Surrogate-model predictions

Formula  Symmetry  Case  Theory  Remark  Result
rutile SnO2  -  1NN complex of Te at a site normally held by O with substitutional Cl on the O site  estimated HSE06  shallow levels aren't counted  (+5/+3) level measured from the valence band maximum 0.36 eV
bixbyite Sc2O3  -  Br-on-O substitution as a nearest neighbour of the Cr_i defect  ML-HSE06  shallow levels aren't counted  ε(0/-1) − E_V 5.02 eV
zincite (ZnO)  -  Ba_Zn-Cu_i complex  ML-predicted HSE06  shallow levels aren't counted  transition level above valence band (+2/+1) 0.87 eV
InGaZnO4  P2/m  La at a Ga site paired with interstitial F, an ordered alloy  ML-predicted HSE06  shallow levels aren't counted  transition level above valence band (+2/+1) 0.03 eV
beta-Ga2O3  -  one B atom in place of a host Ga atom immediately neighbouring interstitial Ni  surrogate HSE06  shallow levels aren't counted  transition level for +1/0 relative to the VBM 3.35 eV
CaF2  Fm-3m  potassium interstitial beside nitrogen replacing a fluorine atom  surrogate HSE06  shallow levels aren't counted  transition level above valence band (+2/+1) 2.54 eV
HfZrO4  Pc  Sb_Zr substitutional defect adjacent to the Sc_Zr substitutional defect, an ordered alloy  ML-predicted HSE06  shallow levels aren't counted  transition level above valence band (0/-2) 4.06 eV
o-HfO2  Pca21  single K interstitial paired with interstitial Na at nearest-neighbour distance  surrogate HSE06  shallow levels aren't counted  transition level above valence band (+2/0) 5.34 eV
diamond cubic Si  Fd-3m  Si at an interstitial site as a nearest neighbour of interstitial Fe  estimated HSE06  shallow levels aren't counted  0/-1 charge-state transition energy above the VBM 1.1 eV
monoclinic ZrO2  -  complex of an O vacancy and an extra, interstitial Be atom  surrogate HSE06  shallow levels aren't counted  transition level above valence band (0/-1) 4.79 eV
4H-SiC  P63mc  Sc_C substitutional defect paired with the Y_Si substitutional defect at nearest-neighbour distance  ML-predicted HSE06  shallow levels aren't counted  transition level above valence band (+1/0) 1.12 eV
α-quartz SiO2  -  first-neighbour pair formed by one Be atom in place of a host Si atom and the Cr interstitial  estimated HSE06  shallow levels aren't counted  thermodynamic charge transition level (+2/+1) from the valence band 0.21 eV